Rough figures, taken from calculations and perturbed at random

Within approximate hybrid DFT (HSE06), P<sub>C</sub>–P<sub>C</sub> in cubic diamond (C) (remark: P_C–P_C(-1) has rearranged away from the named sites; the host may rearrange around P_C–P_C(-1); P_C–P_C(-2) has rearranged away from the named sites; the host may rearrange around P_C–P_C(-2)) is found to have a transition level above valence band (-1/-2) of 4.66 eV.
Au migration by the interstitial mechanism in Al2O3 in C2/m (θ-phase, charge -1) was studied in approximate DFT (r2SCAN) (remark: In r2SCAN a form with the displaced host atom further from the guest, or the host further rearranged, lies up to 0.5 eV below the lowest compact form), where its migration barrier (along [0 1 0]) equals 1.07 eV.
Within approximate hybrid DFT (HSE06), C<sub>Si</sub>–Mg<sub>Si</sub> in 4H-SiC in P6<sub>3</sub>mc, No. 186 is found to have a transition level above valence band (-1/-2) of 1.22 eV.
In<sub>Ga</sub>–Li<sub>Ga</sub> in α-GaN was studied in approximate hybrid DFT (HSE06), where its transition level above valence band (0/-1) equals 0.32 eV.
Al on Ga's site next to Be on Ga's site in β-Ga2O3 in C2/m was studied in approximate hybrid DFT (HSE06), where its binding energy (positive if they attract) (Al_Ga(0) + Be_Ga(-1) → Al_Ga–Be_Ga(-1)) equals -0.09 eV.
Within approximate hybrid DFT (HSE06), Mg<sub>In</sub>–F<sub>i</sub> in bixbyite In<sub>2</sub>O<sub>3</sub> in Ia-3, No. 206 (remark: Mg_In–F_i can rearrange into a lower defect; F_i can rearrange into a lower defect) is found to have a binding energy (positive if they attract) (Mg_In(-1) + F_i(-1) → Mg_In–F_i(-2)) of 0.03 eV.
Ba<sub>Hf</sub>–Nb<sub>Hf</sub> in monoclinic HfO<sub>2</sub> in P2<sub>1</sub>/c, No. 14 was studied in approximate hybrid DFT (HSE06), where its transition level below conduction band (-2/-3) equals 1.18 eV.
Si migration by the interstitial mechanism in CdTe in F-43m (zinc-blende, charge 0) was studied in approximate DFT (r2SCAN), where its migration barrier (in all three dimensions) equals 0.8 eV.
Within approximate hybrid DFT (HSE06), Pt on Si's site next to interstitial C in diamond cubic Si in Fd-3m (remark: Pt_Si–C_i(0) can rearrange into a lower defect; the host may rearrange around Pt_Si–C_i(0); Pt_Si–C_i can rearrange into a lower defect) is found to have a transition level below conduction band (0/-1) of 0.7 eV.
C<sub>Si</sub> in β-Si<sub>3</sub>N<sub>4</sub> was studied in approximate hybrid DFT (HSE06) (remark: C_Si(-4) can rearrange into a lower defect; some electrons of C_Si(-4) may be the host's own; C_Si(-4) may not be converged), where its transition level above valence band (-2/-4) equals 5.5 eV.
Interstitial Sb diffusion in zincblende BAs in F-43m, No. 216 (1+ charge state) was studied in approximate DFT (r2SCAN), where its migration barrier (in all three dimensions) equals 3.26 eV.
Within approximate hybrid DFT (HSE06), Ga<sub>Hf</sub>–Ti<sub>Hf</sub> in monoclinic ordered Hf<sub>0.5</sub>Zr<sub>0.5</sub>O<sub>2</sub> in Pc, No. 7 (alloy with ordered site occupancy) is found to have a binding energy (positive if they attract) (Ga_Hf(-1) + Ti_Hf(-2) → Ga_Hf–Ti_Hf(-3)) of -0.39 eV.
Fe migration by the interstitial mechanism in WS2 in P63/mmc (bulk 2H, charge +1, unpaired electrons: 3) was studied in approximate hybrid DFT (HSE06), where its migration barrier (within the (0 0 1) plane) equals 0.5 eV.
Within approximate DFT (r2SCAN), interstitial Cr diffusion in orthorhombic Si<sub>2</sub>N<sub>2</sub>O in Cmc2<sub>1</sub>, No. 36 (2+ charge state, unpaired electrons: 4) is found to have a migration barrier (along [0 0 1]) of 0.89 eV.
Within approximate hybrid DFT (HSE06), Re<sub>W</sub>–v<sub>W</sub> in 2H-WSe<sub>2</sub> is found to have a transition level above valence band (-1/-2) of 0.28 eV.
Be on Al's site next to Li on Al's site in wurtzite AlN in P63mc was studied in approximate hybrid DFT (HSE06), where its transition level below conduction band (-2/-3) equals 3 eV.
S on P's site next to a vacancy of P in zinc-blende GaP in F-43m was studied in approximate hybrid DFT (HSE06) (remark: the host may rearrange around S_P–v_P(0); S_P–v_P can rearrange into a lower defect; v_P can rearrange into a lower defect), where its binding energy (positive if they attract) (S_P(+1) + v_P(-1) → S_P–v_P(0)) equals 0.78 eV.
Within approximate hybrid DFT (HSE06), vacancy-mediated Cl diffusion on the S sublattice in bulk 2H-MoS<sub>2</sub> in P6<sub>3</sub>/mmc, No. 194 (1+ charge state) (remark: In r2SCAN, at the highest saddle, a mostly empty level lies below the host's valence edge, so the defect may not quite hold this charge there) is found to have a migration barrier (within the (0 0 1) plane) of 3.34 eV.
Within approximate hybrid DFT (HSE06), Al<sub>Zr</sub>–La<sub>Zr</sub> in monoclinic ZrO<sub>2</sub> in P2<sub>1</sub>/c, No. 14 (remark: the host may rearrange around Al_Zr–La_Zr(0); the host may rearrange around Al_Zr(+1); the host may rearrange around La_Zr(+2)) is found to have a binding energy (positive if they attract) (Fermi level at the host's own trapped hole's level) of 0.99 eV.
Within approximate hybrid DFT (HSE06), As<sub>Si</sub>–H<sub>i</sub> in quartz (SiO<sub>2</sub>) in P3<sub>2</sub>21, No. 154 (remark: As_Si–H_i(+2) is lower with its parts further apart) is found to have a binding energy (positive if they attract) (As_Si(+1) + H_i(+1) → As_Si–H_i(+2)) of -1.63 eV.
Within approximate hybrid DFT (HSE06), Sb<sub>Sn</sub>–v<sub>O</sub> in tetragonal rutile SnO<sub>2</sub> is found to have a binding energy (positive if they attract) (Sb_Sn(+1) + v_O(+2) → Sb_Sn–v_O(+3)) of -1.35 eV.
Within approximate hybrid DFT (HSE06), Si on Y's site next to interstitial O in cubic Y2O3 in Ia-3 is found to have a transition level above valence band (-1/-3) of 5.42 eV.
Li on Zn's site next to interstitial H in wurtzite ZnO in P63mc was studied in approximate hybrid DFT (HSE06) (remark: Li_Zn probably holds its hole too weakly here), where its binding energy (positive if they attract) (Li_Zn(-1) + H_i(+1) → Li_Zn–H_i(0)) equals 1.11 eV.
Cu on Ga's site next to Se on As's site in zinc-blende GaAs in F-43m was studied in approximate hybrid DFT (HSE06), where its binding energy (positive if they attract) (Fermi level at the valence band's top) equals 0.6 eV.